Values estimated by a neural network for materials that may not exist:

Crystal & Functional & Remark & Threshold shift [V] \\
\hline
amorphous SiO$_{2}$/HfO$_{2}$ with a mixed-oxide dipole layer (75% V, 25% B) & ML-DFT-r2SCAN & a learned potential made the glass; this method failed a lab check; the HfO2 is largely crystalline & -0.206 \\
amorphous SiO$_{2}$/HfO$_{2}$ with a mixed-oxide dipole layer (75% Ge, 25% Nb) & ML-DFT-r2SCAN & a learned potential made the glass; this method failed a lab check; the HfO2 is largely crystalline & -0.105 \\
amorphous SiO2/HfO2 with an oxide layer of 50% Dy and 50% Eu & ML-DFT-r2SCAN & a learned potential made the glass; this method failed a lab check; the HfO2 is largely crystalline & -0.412 \\
amorphous SiO$_{2}$/HfO$_{2}$ with a mixed-oxide dipole layer (75% Mo, 25% U) & ML-DFT-r2SCAN & a learned potential made the glass; this method failed a lab check; the HfO2 is largely crystalline & -0.240 \\
amorphous SiO$_{2}$/HfO$_{2}$ with a mixed-oxide dipole layer (75% Y, 25% Li) & ML-DFT-r2SCAN & a learned potential made the glass; this method failed a lab check; the HfO2 is largely crystalline & -0.562 \\
amorphous SiO$_{2}$/HfO$_{2}$ gate stack with PmO_x dipole layer & ML-DFT-r2SCAN & a learned potential made the glass; this method failed a lab check; the HfO2 is largely crystalline & -0.546 \\
amorphous SiO$_{2}$/HfO$_{2}$ with a mixed-oxide dipole layer (50% Ge, 50% Sc, 10.9×10¹⁴ cations/cm²) & ML-DFT-r2SCAN & a learned potential made the glass; this method failed a lab check; the HfO2 is largely crystalline & -0.090 \\
amorphous SiO$_{2}$/HfO$_{2}$ with a mixed-oxide dipole layer (75% Ag, 25% In) & ML-DFT-r2SCAN & a learned potential made the glass; this method failed a lab check; the HfO2 is largely crystalline & -0.812 \\
amorphous SiO$_{2}$/HfO$_{2}$ with a mixed-oxide dipole layer (50% Pm, 50% Sn) & ML-DFT-r2SCAN & a learned potential made the glass; this method failed a lab check; the HfO2 is largely crystalline & -0.291 \\
amorphous SiO$_{2}$/HfO$_{2}$ with a mixed-oxide dipole layer (50% Al, 50% Ho, 10.9×10¹⁴ cations/cm²) & ML-DFT-r2SCAN & a learned potential made the glass; this method failed a lab check; the HfO2 is largely crystalline & -0.152 \\
amorphous SiO$_{2}$/HfO$_{2}$ with a mixed-oxide dipole layer (75% Sr, 25% In) & ML-DFT-r2SCAN & a learned potential made the glass; this method failed a lab check; the HfO2 is largely crystalline & -0.985 \\
amorphous SiO$_{2}$/HfO$_{2}$ with a mixed-oxide dipole layer (75% Na, 25% W) & ML-DFT-r2SCAN & a learned potential made the glass; this method failed a lab check; the HfO2 is largely crystalline & -1.351 \\
amorphous SiO2/HfO2 with an oxide layer of 75% W and 25% Ta & ML-DFT-r2SCAN & a learned potential made the glass; this method failed a lab check; the HfO2 is largely crystalline & -0.216 \\
amorphous SiO$_{2}$/HfO$_{2}$ with a mixed-oxide dipole layer (50% Ti, 50% Pr) & ML-DFT-r2SCAN & a learned potential made the glass; this method failed a lab check; the HfO2 is largely crystalline & -0.321 \\
amorphous SiO$_{2}$/HfO$_{2}$ with a mixed-oxide dipole layer (50% Ga, 50% Ra) & ML-DFT-r2SCAN & a learned potential made the glass; this method failed a lab check; the HfO2 is largely crystalline & -0.662 \\
amorphous SiO2/HfO2 with an oxide layer of 50% C and 50% Dy & ML-DFT-r2SCAN & a learned potential made the glass; this method failed a lab check; the HfO2 is largely crystalline & -0.403 \\
amorphous SiO$_{2}$/HfO$_{2}$ with a mixed-oxide dipole layer (75% Ga, 25% V) & ML-DFT-r2SCAN & a learned potential made the glass; this method failed a lab check; the HfO2 is largely crystalline & 0.076 \\
amorphous SiO$_{2}$/HfO$_{2}$ with a mixed-oxide dipole layer (50% P, 50% Po) & ML-DFT-r2SCAN & a learned potential made the glass; this method failed a lab check; the HfO2 is largely crystalline & -1.020 \\
amorphous SiO$_{2}$/HfO$_{2}$ with a mixed-oxide dipole layer (75% Nb, 25% Sn) & ML-DFT-r2SCAN & a learned potential made the glass; this method failed a lab check; the HfO2 is largely crystalline & -0.217 \\
amorphous SiO$_{2}$/HfO$_{2}$ with a mixed-oxide dipole layer (50% Gd, 50% Sr) & ML-DFT-r2SCAN & a learned potential made the glass; this method failed a lab check; the HfO2 is largely crystalline & -0.859 \\
amorphous SiO$_{2}$/HfO$_{2}$ with a mixed-oxide dipole layer (75% Mo, 25% Ce) & ML-DFT-r2SCAN & a learned potential made the glass; this method failed a lab check; the HfO2 is largely crystalline & -0.395 \\
amorphous SiO2/HfO2 with an oxide layer of Cs & ML-DFT-r2SCAN & a learned potential made the glass; this method failed a lab check; the HfO2 is largely crystalline & -2.185 \\
amorphous SiO2/HfO2 with an oxide layer of 50% Dy and 50% W, at 10.9×10¹⁴ cations/cm² & ML-DFT-r2SCAN & a learned potential made the glass; this method failed a lab check; the HfO2 is largely crystalline & -0.214 \\
amorphous SiO2/HfO2 with an oxide layer of 75% Li and 25% P & ML-DFT-r2SCAN & a learned potential made the glass; this method failed a lab check; the HfO2 is largely crystalline & -0.783 \\
amorphous SiO$_{2}$/HfO$_{2}$ with a mixed-oxide dipole layer (75% P, 25% Ta) & ML-DFT-r2SCAN & a learned potential made the glass; this method failed a lab check; the HfO2 is largely crystalline & -0.524 \\
amorphous SiO2/HfO2 with an oxide layer of 75% Rb and 25% Be & ML-DFT-r2SCAN & a learned potential made the glass; this method failed a lab check; the HfO2 is largely crystalline & -1.804 \\
amorphous SiO$_{2}$/HfO$_{2}$ with a mixed-oxide dipole layer (75% W, 25% Sr) & ML-DFT-r2SCAN & a learned potential made the glass; this method failed a lab check; the HfO2 is largely crystalline & -0.499 \\
amorphous SiO$_{2}$/HfO$_{2}$ with a mixed-oxide dipole layer (75% Ti, 25% Nb) & ML-DFT-r2SCAN & a learned potential made the glass; this method failed a lab check; the HfO2 is largely crystalline & -0.121 \\
amorphous SiO$_{2}$/HfO$_{2}$ with a mixed-oxide dipole layer (50% Ba, 50% Gd) & ML-DFT-r2SCAN & a learned potential made the glass; this method failed a lab check; the HfO2 is largely crystalline & -0.970 \\
amorphous SiO2/HfO2 with an oxide layer of 75% La and 25% Ta & ML-DFT-r2SCAN & a learned potential made the glass; this method failed a lab check; the HfO2 is largely crystalline & -0.501 \\
amorphous SiO$_{2}$/HfO$_{2}$ with a mixed-oxide dipole layer (75% W, 25% Y) & ML-DFT-r2SCAN & a learned potential made the glass; this method failed a lab check; the HfO2 is largely crystalline & -0.220 \\
amorphous SiO2/HfO2 with an oxide layer of Bi, at 10.9×10¹⁴ cations/cm² & ML-DFT-r2SCAN & a learned potential made the glass; this method failed a lab check; the HfO2 is largely crystalline & -0.719 \\